Surrogate-model predictions for real and hypothetical materials (not simulated directly):

compound & functional & valence offset (film less substrate) [eV] \\
\hline
Cm AlGa3N4(010) [wurtzite (11-20)] on R-3c IrF3(01-12) & ML-r2SCAN+rVV10 with HSE06 band edges & -0.7 \\